| Compound | Symmetry | System | Functional | Remark | (0/1-) charge transition level above the VBM [eV] |
|---|---|---|---|---|---|
| Na2AgRhF8 | Cmmm | F vacancy | ML-HSE06 hybrid DFT | further charges may be stable | 2.5 |
| Th3(BO3)4 | I-43d, no. 220 | thorium-on-oxygen antisite (Th_O) | ML-r2SCAN with HSE06 band edges | further charges may be stable | 5.1 |
| Zn2SeS | P3m1, no. 156 | substitutional ruthenium impurity at the zinc site (Ru_Zn) | ML-HSE06 hybrid DFT | further charges may be stable | 2.2 |
| In2AsP | I-42d, no. 122 | substitutional palladium impurity at the phosphorus site (Pd_P) | ML-HSE06 hybrid DFT | further charges may be stable | 0.6 |
| mercury tin selenide HgSn3Se7 | R-3, no. 148 | mercury vacancy (V_Hg) | ML-DD-RSH-CAM | further charges may be stable | 0.6 |
| zinc monosulfide | P3m1, no. 156 | substitutional iridium impurity at the zinc site (Ir_Zn) | ML-HSE06 hybrid DFT | further charges may be stable | 2.4 |
| HfGe7Se16 | P-4 | Ta on Hf's site | ML-r2SCAN+rVV10 with HSE06 band edges | further charges may be stable | 1.9 |
| Sb5O6(PO4) | Cc, no. 9 | oxygen interstitial (O_i) | ML-DD-RSH-CAM | further charges may be stable | 2.4 |
| tetrachlorostannane | Fdd2, no. 43 | chlorine interstitial (Cl_i) | ML-r2SCAN with HSE06 band edges | further charges may be stable | 2.2 |
| CdGeAsP | I212121, no. 24 | substitutional cobalt impurity at the germanium site (Co_Ge) | ML-r2SCAN with HSE06 band edges | further charges may be stable | 0.5 |
| SrMgB2O5 | P21/c, no. 14 | substitutional lithium impurity at the strontium site (Li_Sr) | ML-HSE06 hybrid DFT | further charges may be stable | 0.9 |
| magnesium cadmium telluride MgCdTe2 | Cm, no. 8 | substitutional nitrogen impurity at the tellurium site (N_Te) | ML-r2SCAN+rVV10 with HSE06 band edges | further charges may be stable | 0.2 |